If I recall correctly, ZrBe12 has an ML-estimated incompressibility of 142 gigapascals.